Machine-learning estimates, not calculations

1. SrSb2O6 (10-12) (P-31m) covered by AlGa3N4 (010) (Cm) [wurtzite (11-20)]: surrogate r²SCAN+rVV10 interface separation energy 1.78 J m-2
2. BaZrO3 (110) (Pm-3m) covered by BaTiO3 (11-20) (R3m): surrogate r²SCAN+rVV10 interface separation energy 2.87 J m-2
3. Mg2NF (101) (I41/amd) covered by CaPtF6 (01-12) (R-3): surrogate r²SCAN+rVV10 interface separation energy 1.05 J m-2
4. Fm-3m Ar(111) on I4/mmm Sr2TiO4(110): surrogate r²SCAN+rVV10 interface separation energy 0.15 J m-2
5. Os (10-11) (P63/mmc) covered by La2BiO2 (101) (I4/mmm): surrogate r²SCAN+rVV10 interface separation energy 2.44 J m-2
6. Ba2PCl (0001) (R-3m) covered by KDyS2 (0001) (R-3m): surrogate r²SCAN+rVV10 interface separation energy 0.14 J m-2
7. Ag3PS4 (100) (Pmn21) covered by CaIn2P2 (0001) (P63/mmc): surrogate r²SCAN+rVV10 interface separation energy 1.26 J m-2
8. P63/mmc CuAlO2(10-10) on F-43m ZnSe(100): surrogate r²SCAN+rVV10 interface separation energy 0.55 J m-2
9. PtS (101) (P42/mmc) covered by ZrSiS (001) (P4/nmm): surrogate r²SCAN+rVV10 (remark: this method failed a lab check: work of separation) interface separation energy 0.73 J m-2
10. Imm2 Cu2SnTe3(121) on P-3m1 AgScSe2(10-12): surrogate r²SCAN+rVV10 (remark: this method failed a lab check: work of separation) interface separation energy 0.52 J m-2
11. SrS2 (001) (I4/mcm) covered by CaO2H2 (0001) (P-3m1): surrogate r²SCAN+rVV10 interface separation energy 0.23 J m-2
12. LuRh2 (110) (Fd-3m) covered by V (100) (Im-3m): surrogate r²SCAN+rVV10 interface separation energy 4.88 J m-2
13. Pm-3m Ni3Si(110) on I4/mcm Mo5Si3(110): surrogate r²SCAN+rVV10 interface separation energy 5.22 J m-2
14. P6/mmm VB2(10-12) on Im-3m Fe(110): surrogate r²SCAN+rVV10 interface separation energy 4.48 J m-2
15. P-3m1 BaMg2P2(0001) on P-3m1 Er2O2Se(01-11): surrogate r²SCAN+rVV10 interface separation energy 0.89 J m-2
16. Lu (10-11) (P63/mmc) covered by Zr5Al3C (10-11) (P63/mcm): surrogate r²SCAN+rVV10 interface separation energy 3.09 J m-2